Estimated by a model fitted to DFT

{"formula": "monoclinic HfO2", "sg": "P21/c", "case": "N on O's site next to N on O's site", "xc": "ML-predicted HSE06", "binding energy (positive if they attract) (N_O(+1) + N_O(+2) → N_O–N_O(+3)) [eV]": 3.45}